Y3(BO3)S3 (P-1); ML-r2SCAN; elastic tensor component C11 173 GPa